Machine-learning estimates, not calculations

Formula; Case; Functional; Result
ordered ferroelectric Hf0.5Zr0.5O2; chromium interstitial migration, q=+2; ML-estimated DFT-r2SCAN; migration barrier 2.33 eV
4H-silicon carbide; Si_{i}–F_{i} center; surrogate DFT-HSE06; binding energy (positive if they attract) (F_i(-1) + Si_i(+2) → F_i–Si_i(+1)) 1.87 eV